Crystal	Symmetry	System	Method	Remark	Result
Bi2O3	No. 159	(10-12) facet, from the bulk band edges	ML-r2SCAN meta-GGA	-	ionization potential (IP) 5.3 eV
Al4Li4O25Ta4Ti2W	No. 1	-	ML-r2SCAN meta-GGA	-	elastic shear modulus 95 GPa
NbS2/1L-BiOBr junction	-	-	ML-r²SCAN+rVV10	-	ideal work of separation (unrelaxed) 0.2 J m-2
Au(001)/fluorite-type SrF2(110) stack	-	-	ML-r²SCAN+rVV10 with HSE06 band edges	-	n-type Schottky barrier height 5.0 eV
I-43d Cu15Si4(100) on P-3m1 Mg3Sb2(0001)	-	-	ML-r²SCAN+rVV10 with HSE06 band edges	this method failed a lab check	n-type Schottky barrier height 0.2 eV
β-Al0.25Ga1.75O3/β-Ga2O3 on β-Al1.25In0.25Ga0.5O3(001)	-	-	an ML model of a dielectric-dependent hybrid + SOC	this method failed a lab check	ΔEc (β-Ga2O3 relative to β-Al0.25Ga1.75O3) -0.2 eV
Ge(001) with a Ru2B3 overlayer	-	-	ML-r²SCAN with HSE06 band edges	this method failed a lab check	n-type Schottky barrier height 0.6 eV
PbGeO3/NaSbO3 on Ba0.5Pb0.5TiO3(001)	-	-	an ML model of a dielectric-dependent hybrid + SOC	this method failed a lab check	ΔEv (PbGeO3 relative to NaSbO3) 1.5 eV
AsEuP2	No. 2	-	ML-r2SCAN meta-GGA	without LO-TO splitting	highest optical phonon frequency at Γ 430 cm-1
CuIrZr4	No. 123	(111) facet	ML-GGA-PBEsol	-	E_vac − EF 3.8 eV
CdRb2S4Sn	No. 15	V(Sn)	ML-r²SCAN+rVV10 with HSE06 band edges	further charges may be stable	acceptor ionization energy (0/-) 2.1 eV
VMnP	Pnma	(210) surface	ML-RPBE	-	RPBE adsorption energy of O -1.0 eV
AgHgInTe3	Cm	-	ML-r²SCAN+rVV10	without LO-TO splitting	highest optical phonon frequency at Γ 170 cm-1
Sn0.125Ge0.875/Si0.6875Ge0.28125Sn0.03125, strained to Ge (001)	-	-	ML-HSE06 + SOC	this method failed a lab check	ΔEv (Ge0.875Sn0.125 relative to Si0.6875Ge0.28125Sn0.03125) 0.6 eV
RuCu2TeSe2	Imm2	(001) surface	ML-RPBE	-	RPBE adsorption energy of O 1.6 eV
Al0.8125Ga0.1875As0.4375Sb0.5625/In0.4375Al0.5625As on InP(001)	-	-	ML-HSE06 + SOC	this method failed a lab check	ΔEc (In0.4375Al0.5625As relative to Al0.8125Ga0.1875As0.4375Sb0.5625) -0.4 eV
film of Ta3Re on a-HfO2	-	-	ML-r2SCAN meta-GGA	a learned potential made the glass; this method failed a lab check	effective workfunction Φ_eff 3.8 eV
Be4In2WC2N4	P-1	(100) surface	ML-r2SCAN meta-GGA	-	ionization potential (IP) 4.4 eV
CsHgIS	No. 156	-	ML-r²SCAN+rVV10	-	effective mass of a hole (m*h) 1.2 m₀
a-Ge0.6Ga0.4O1.1N0.47 on top of 4H-SiC	-	-	ML-r²SCAN with hybrid band edges	a learned potential made the glass; this method failed a lab check	ΔEc (Ge0.6Ga0.4O1.1N0.47 relative to 4H-SiC) -0.6 eV
B2SeS2	P21/c	-	ML-r²SCAN+rVV10	-	B0 26 GPa
K3RbTe6Th2	No. 54	-	ML-r²SCAN+rVV10	-	effective mass of a hole (m*h) 1.3 m₀
amorphous nickel-zirconium-hydrogen (31 at.% Ni, 18 at.% Zr and 51 at.% H, 2.129 g/cc)	-	-	ML-r²SCAN+rVV10	a learned potential made the glass	E-modulus 130 GPa
GaPd2Sn5	No. 55	-	ML-r2SCAN meta-GGA	-	unscreened plasma frequency 4.8 eV
cubic PbSe(100) covered by orthorhombic PrScO3(101), lattice match 2	-	-	ML-r²SCAN+rVV10 with HSE06 band edges	4f levels left out	ΔEv (PrScO3 relative to PbSe) -2.7 eV
I4/mmm Sr2TiO4(110) on I-42d CuGaSe2(110)	-	-	ML-r²SCAN+rVV10 with HSE06 band edges	-	ΔEv (Sr2TiO4 relative to CuGaSe2) -2.6 eV
FePt4	No. 87	(100) facet	ML-RPBE	-	HCOO adsorption energy using the revised PBE functional of Hammer, Hansen and Nørskov -0.8 eV
Ca6Fe2Mg	No. 71	-	ML-r2SCAN meta-GGA	-	unscreened plasma frequency 2.0 eV
amorphous SiO2/HfO2 with an oxide layer of 75% Ac and 25% Sc	-	-	ML-r2SCAN meta-GGA	a learned potential made the glass; this method failed a lab check; the HfO2 is largely crystalline	ΔVT -0.52 V
In0.8125Ga0.1875As/In0.625Al0.375As0.8125P0.1875 on InP(001)	-	-	ML-HSE06 + SOC	this method failed a lab check	ΔEv (In0.8125Ga0.1875As relative to In0.625Al0.375As0.8125P0.1875) 0.3 eV
GaN(0001) with a Mg2Y overlayer	-	-	ML-r2SCAN meta-GGA	-	interfacial energy γ -0.8 J m-2
W2B on InP(001)	-	-	ML-r²SCAN with HSE06 band edges	this method failed a lab check	n-type Schottky barrier height 0.4 eV